Estimates from a network trained on simulations for known or invented materials:

ML-r²SCAN+U run on SrV2O4 (P2_1/c), neutral strontium vacancy (Vac_Sr), Sr-rich finished: defect formation enthalpy ΔH_f = 4.80 eV
ML-r2SCAN meta-GGA run on Ta3Ir (Pm-3n), neutral tantalum vacancy (V_Ta), Ta-rich finished: defect formation enthalpy ΔH_f = 3.50 eV
ML-r²SCAN+U run on Ba4LaTi5O15 (C2/m), neutral oxygen vacancy (V_O), O-rich finished: defect formation enthalpy ΔH_f = 5.92 eV
ML-r2SCAN meta-GGA run on Ta8Fe9Ge8 (F-43m), neutral Ge vacancy, Ge-rich finished: defect formation enthalpy ΔH_f = 3.90 eV
ML-r2SCAN meta-GGA run on ordered CuAl0.5Ga0.5Se2 (I-4), neutral selenium vacancy (V_Se), Se-rich finished: defect formation enthalpy ΔH_f = 3.07 eV
ML-r²SCAN+rVV10 run on Co2VLa (P6_3/mmc), neutral lanthanum vacancy (Vac_La), La-rich finished: defect formation enthalpy ΔH_f = 2.75 eV
ML-r2SCAN meta-GGA run on Fe3Sn2 (R-3m), neutral iron vacancy (V_Fe), Fe-rich finished: defect formation enthalpy ΔH_f = 0.71 eV
ML-r²SCAN+rVV10 run on C12H14CuN4O5 (C2), neutral oxygen vacancy (V_O), O-rich finished: defect formation enthalpy ΔH_f = 3.03 eV
ML-r²SCAN+U run on ScNb3O6 (R-3), neutral oxygen vacancy (V_O), O-rich finished: defect formation enthalpy ΔH_f = 6.03 eV
ML-r2SCAN meta-GGA run on ordered CaNi2As1.5P0.5 (P-4m2), neutral phosphorus vacancy (V_P), P-rich finished: defect formation enthalpy ΔH_f = 1.56 eV
ML-r2SCAN meta-GGA run on SrCa2MgTe4 (R-3m), neutral calcium vacancy (V_Ca), Ca-rich finished: defect formation enthalpy ΔH_f = 5.75 eV
ML-r2SCAN meta-GGA run on Ti5Sb3Se (P6_3/mcm), neutral antimony vacancy (V_Sb), Sb-rich finished: defect formation enthalpy ΔH_f = 2.56 eV
ML-r2SCAN meta-GGA run on Ca(SCN)2 (C2/c), neutral nitrogen vacancy (V_N), N-rich finished: defect formation enthalpy ΔH_f = 2.76 eV
ML-r2SCAN meta-GGA run on BaSn4Ge12 (Im-3), neutral germanium vacancy (V_Ge), Ge-rich finished: defect formation enthalpy ΔH_f = 1.42 eV
ML-r2SCAN meta-GGA run on ZrO2 (I41/amd), neutral O vacancy, O-rich finished: defect formation enthalpy ΔH_f = 6.61 eV
ML-HSE06 hybrid DFT run on RaGeTeO6 (P-6c2), neutral oxygen vacancy (V_O), O-rich finished: defect formation enthalpy ΔH_f = 2.93 eV
ML-r2SCAN meta-GGA run on Hf11Zr7CuNiO40 (P2), neutral oxygen vacancy (V_O), O-rich finished: defect formation enthalpy ΔH_f = 1.17 eV
ML-r2SCAN meta-GGA run on MgBeSi2As4 (I-4), neutral arsenic vacancy (V_As), As-rich finished: defect formation enthalpy ΔH_f = 2.94 eV
ML-r²SCAN+rVV10 run on La6Pb2SbTe3 (C2/m), neutral tellurium vacancy (V_Te), Te-rich finished: defect formation enthalpy ΔH_f = 4.80 eV
ML-r²SCAN+rVV10 run on ordered BeTe0.25S0.75 (I-42m), neutral sulfur vacancy (V_S), S-rich finished: defect formation enthalpy ΔH_f = 5.13 eV
ML-r2SCAN meta-GGA run on AlAg2RhO6 (P4_2/mmc), neutral oxygen vacancy (V_O), O-rich finished: defect formation enthalpy ΔH_f = 1.25 eV
ML-r2SCAN meta-GGA run on Cr2Si (P4_2/mmc), neutral chromium vacancy (V_Cr), Cr-rich finished: defect formation enthalpy ΔH_f = 1.30 eV
ML-r2SCAN meta-GGA run on NaTbNiO3 (C2/m), neutral O vacancy, O-rich finished: defect formation enthalpy ΔH_f = 5.07 eV
ML-r2SCAN meta-GGA run on KPtBi (I4/mmm), neutral potassium vacancy (V_K), K-rich finished: defect formation enthalpy ΔH_f = 1.60 eV